Machine-learning estimates, not calculations

| Compound | Symmetry | System | Theory | Remark | Result |
|---|---|---|---|---|---|
| β-Ga2O3 | - | interstitial Cl immediately neighbouring Li at an interstitial site | ML-estimated HSE06 | shallow levels aren't counted | transition level for +1/0 relative to the VBM 3.04 eV |
| tungstenite (WS2) | P63/mmc | Ge substituting for W paired with Sn on the W sublattice at nearest-neighbour distance | surrogate HSE06 | shallow levels aren't counted | ε(0/-1) − E_V 0.1 eV |
| monoclinic ZrO2 | - | single Ba atom replacing Zr adjacent to the Be-on-Zr substitution | surrogate HSE06 | shallow levels aren't counted | transition level above valence band (-2/-4) 2.57 eV |
| 4H-SiC | - | first-neighbour pair formed by the Li interstitial and P at a site normally held by Si | ML-predicted HSE06 | shallow levels aren't counted | thermodynamic charge transition level (+2/0) from the valence band 2.4 eV |
| wurtzite ZnO | - | substitutional Sb on the Zn sublattice next to Zr on the Zn site | surrogate HSE06 | shallow levels aren't counted | +5/+3 thermodynamic level (from VBM) 0.86 eV |
| bixbyite In2O3 | - | Be on In's site next to interstitial Cu | surrogate HSE06 | shallow levels aren't counted | E(+1/0) − E_VBM 2.11 eV |
| wurtzite GaN | - | La on Ga's site next to P on Ga's site | surrogate HSE06 | shallow levels aren't counted | transition level above valence band (+2/0) 2.89 eV |
| Hf0.5Zr0.5O2 in hafnia's polar orthorhombic form, with Hf and Zr in alternate (001) planes | - | nearest-neighbour configuration of La at a site normally held by Zr and Cd at a site normally held by Zr | ML-estimated HSE06 | shallow levels aren't counted | +2/+1 charge-state transition energy above the VBM 0.29 eV |
| sphalerite ZnTe | - | Mg_Zn-Cl_i complex | estimated HSE06 | shallow levels aren't counted | transition level above valence band (+1/-1) 0.52 eV |
| w-AlN | - | 1NN complex of the P-on-N substitution with an extra N atom between lattice sites | ML-estimated HSE06 | shallow levels aren't counted | ε(-1/-3) referenced to the valence band edge 5.06 eV |
| cubic Y2O3 | Ia-3 | interstitial C beside an Y vacancy | ML-predicted HSE06 | shallow levels aren't counted | transition level above valence band (+1/-1) 2.97 eV |
| rhombohedral LaAlO3 | - | Li interstitial beside a Sr atom occupying an Al site | ML-estimated HSE06 | shallow levels aren't counted | energy of the +3/+2 transition above the valence band top 0.07 eV |